Cmce BaSiN2(010) covered by Pm-3m ScPt(110) was studied in ML-r2SCAN+rVV10 with HSE06 band edges (remark: this method failed a lab check), where its electron barrier height equals 2.71 eV.
Within ML-DFT (r2SCAN), tetragonal Pd6SnZrSe (I4mm) is found to have a bulk modulus B of 131 GPa.